Output of a DFT surrogate for real and hypothetical materials:

According to ML-r²SCANh, CuZn2GaTe4 (#121) has a static relative permittivity of 10.7.

According to ML-r2SCAN meta-GGA, SrCd2As2 (#164) has a static relative permittivity of 19.7.

At the ML-r²SCAN and PBEsol+U level, CsAg(BF4)2 (R-3) shows a static relative permittivity of 5.19.

According to ML-r²SCANh, SrCa11Al2Mo2P9 (#29) has a static relative permittivity of 16.2.

At the ML-r²SCAN and r²SCAN+rVV10 level, W2MoTe6 (#187) shows a static relative permittivity of 14.8.

According to ML-HSE06 hybrid DFT, ScCuW2O8 (#13) has a static relative permittivity of 19.0.

According to ML-r²SCAN and r²SCAN+rVV10, IrS6Br3 (#167) has a static relative permittivity of 7.7.

According to ML-r²SCANh, LiSrP3O9 (#2) has a static relative permittivity of 6.07.

According to ML-r²SCAN+U and HSE06, FeV2O6 (#12) has a static relative permittivity of 15.4.

According to ML-r2SCAN meta-GGA, ZnSnAsP (#9) has a static relative permittivity of 14.1.

At the ML-r2SCAN meta-GGA level, YBi2AlO6 (#146) shows a static relative permittivity of 36.0.

At the ML-r²SCAN and r²SCAN+rVV10 level, KPdAsS4 (#136) shows a static relative permittivity of 6.11.

At the ML-r2SCAN meta-GGA level, Cd2Co2O5 (#60) shows a static relative permittivity of 16.7.

According to ML-r²SCAN and r²SCAN+rVV10, Cu2HgSiSe4 (#51) has a static relative permittivity of 14.8.

According to ML-r²SCAN+U and HSE06, Na2Zn(SO4)2·2H2O (#14) has a static relative permittivity of 6.8.

At the ML-r2SCAN meta-GGA level, Cr2HfGeSe6 (Fdd2) shows a static relative permittivity of 23.1.